Rough figures, taken from calculations and perturbed at random

Within approximate r2SCAN, the Ag interstitial carrying total charge +1 in bulk hexagonal BN is found to have a long-range migration barrier (within the (0 0 1) plane) of 0.17 eV.
H in interstitial configuration, q = +1 in HfO2 (monoclinic) was studied in approximate HSE06, where its migration barrier (within the (1 0 0) plane) equals 0.66 eV.
The V_W-V_W pair in 2H-WSe2 (P63/mmc) was studied in approximate HSE06, where its binding energy (positive if they attract) (v_W(0) + v_W(0) → v_W–v_W(0)) equals 2.6 eV.
Within approximate HSE06, an O interstitial beside an O atom at an interstitial site in bixbyite In2O3 (Ia-3) is found to have a +2/+1 ionization level above the VBM of 0.64 eV.
A complex of Mg substituting for Al and N substituting for O in sapphire (Al2O3) was studied in approximate HSE06 (remark: Mg_Al–N_O(+4) can rearrange into a lower defect; Mg_Al–N_O(+4) may not be converged; N_O(+4) may not be converged), where its Fermi-level-dependent binding energy at the valence band's top equals 1.7 eV.
The N_C substitutional defect immediately neighbouring one P atom in place of a host Si atom in 4H-SiC was studied in approximate HSE06, where its binding energy of the +2 complex equals -0.83 eV.
Within approximate HSE06, a nearest-neighbor pair of silicon substituting for zirconium and nitrogen at an oxygen site in monoclinic ZrO2 (remark: N_O–Si_Zr(+5) can rearrange into a lower defect; N_O–Si_Zr(+5) may not be converged) is found to have a binding energy of the pair in charge state +5 of 1.51 eV.
Within approximate HSE06, C on the Si sublattice and the Hf_Si substitutional defect side by side in α-quartz SiO2 (remark: C_Si–Hf_Si(-2) can rearrange into a lower defect; C_Si–Hf_Si(-2) has rearranged away from the named sites; the host may rearrange around C_Si–Hf_Si(-2); C_Si–Hf_Si can rearrange into a lower defect; some electrons of C_Si(-2) may be the host's own; the host may rearrange around C_Si(-2)) is found to have a fixed-charge binding energy (q = -2) of 2.27 eV.
A V_Zn vacancy beside the Zn vacancy in wurtzite ZnO was studied in approximate HSE06 (remark: the host may rearrange around v_Zn–v_Zn(-1)), where its charge-conserving binding energy for v_Zn(-1) + v_Zn(0) → v_Zn–v_Zn(-1) equals 1.51 eV.
Within approximate HSE06, Hf substituting for Al in the first coordination shell of the N interstitial in wurtzite AlN is found to have a binding energy (positive if they attract) (between neutral defects) of 3.85 eV.
One N atom in place of a host O atom adjacent to Y substituting for La in hexagonal La2O3 was studied in approximate HSE06 (remark: the host may rearrange around N_O–Y_La(+5); N_O–Y_La(+5) may not be converged; the host may rearrange around N_O(+5); N_O(+5) may not be converged), where its defect-pair binding energy for N_O(+5) + Y_La(0) → N_O–Y_La(+5) equals 0.44 eV.
The In_Sn-Nb_Sn complex in rutile SnO2 was studied in approximate HSE06, where its binding energy associated with In_Sn(0) + Nb_Sn(+1) → In_Sn–Nb_Sn(+1) equals 0.37 eV.